Estimates, from a fitted model

Columns: ML-estimated bandgap [eV]; ML-estimated volume modulus [GPa]
triclinic Na2Cd3Se4O12 (P-1, triclinic) | 4.71 42.2
Ba8.007Sn1.643Ge0.4Bi7.949Se24 | 0.75 37.5
In2Si1.8Sn0.2O7 | 4.81 176
Er2O8SiZn3 | 4.79 148
Li4Zr2Si3O12 | 6.54 108
La2Zn0.54Mg0.46S4 | 2.86 65
cubic Hg0.39Cd0.61Se (F-43m, cubic) | 0.68 51
SbI0.18Cl0.82O | 2.83 26.5